Machine-learning estimates for real and hypothetical materials (not calculations)

Calculations on LiTl2US4 (100) (P2/m, #10) (from the bulk band edges) with ML-r2SCAN+rVV10 yield a VBM depth below vacuum of 4.4 eV.
With ML-DFT-r2SCAN, we obtain for SrSi2Y2O8 (103) (Pnma, #62) (from the bulk band edges) a VBM depth below vacuum of 6.9 eV.
Calculations on the (001) surface of Ba3Sc2O6 (I4/mmm) (from the bulk band edges) with ML-DFT-HSE06 yield a VBM depth below vacuum of 4.8 eV.
With ML-r2SCAN+U+rVV10, we obtain for CrOAt (102) (Pmmn, #59) (from the bulk band edges) a VBM depth below vacuum of 5.1 eV.